Estimated by a model fitted to DFT

{"formula": "baddeleyite-type HfO2", "case": "V_Hf–N_O center", "xc": "ML-HSE06 hybrid DFT", "binding energy (positive if they attract) (N_O(-1) + v_Hf(-2) → N_O–v_Hf(-3)) [eV]": 1.37}